Machine-learning estimates, not calculations

## rutile GeO2 [P42/mnm], defect pair of a substitutional tantalum impurity at the germanium site and the nickel interstitial
ML-DFT-HSE06 results
remark: shallow levels aren't counted
trap level Et − Ev (3+/2+): 1.46 eV

## monoclinic HfO2 [P21/c], Be on Hf's site next to Na on Hf's site
surrogate DFT-HSE06 results
remark: shallow levels aren't counted
trap level Et − Ev (3-/5-): 2.58 eV

## bixbyite In2O3, defect pair of a substitutional beryllium impurity at the indium site and a substitutional zinc impurity at the indium site
estimated DFT-HSE06 results
remark: shallow levels aren't counted
trap level Et − Ev (1-/2-): 1.73 eV

## θ-Al2O3 [C2/m], Ga on Al's site next to interstitial Mn
ML-DFT-HSE06 results
remark: shallow levels aren't counted
trap level Et − Ev (3+/2+): 1.12 eV

## ZnGaInO4 [P2/m], defect pair of a substitutional rhenium impurity at the gallium site and a substitutional scandium impurity at the gallium site, ordered mixed crystal
ML-DFT-HSE06 results
remark: shallow levels aren't counted
trap level Et − Ev (3+/2+): 1.78 eV

## AlN, defect pair of a substitutional chlorine impurity at the nitrogen site and the vanadium interstitial
ML-DFT-HSE06 results
remark: shallow levels aren't counted
trap level Et − Ev (2+/1+): 3.84 eV

## ordered Hf0.5Zr0.5O2 [Pc], defect pair of a substitutional lithium impurity at the hafnium site and a vacant zirconium site, ordered mixed crystal
ML-estimated DFT-HSE06 results
remark: shallow levels aren't counted
trap level Et − Ev (0/1-): 1.14 eV

## monoclinic ZrO2 [P21/c], B on Zr's site next to interstitial O
ML-DFT-HSE06 results
remark: shallow levels aren't counted
trap level Et − Ev (1+/0): 1.4 eV

## 3C-SiC, defect pair of a substitutional tin impurity at the carbon site and a substitutional zinc impurity at the silicon site
ML-estimated DFT-HSE06 results
remark: shallow levels aren't counted
trap level Et − Ev (1+/0): 0.52 eV

## beta-Ga2O3 [C2/m], Be on Ga's site next to P on O's site
estimated DFT-HSE06 results
remark: shallow levels aren't counted
trap level Et − Ev (0/1-): 3.07 eV

## rutile TiO2, defect pair of a substitutional barium impurity at the titanium site and a substitutional barium impurity at the titanium site
estimated DFT-HSE06 results
remark: shallow levels aren't counted
trap level Et − Ev (2-/4-): 1.31 eV

## wurtzite GaN [P63mc], As on N's site next to Ba on Ga's site
surrogate DFT-HSE06 results
remark: shallow levels aren't counted
trap level Et − Ev (2+/1+): 0.46 eV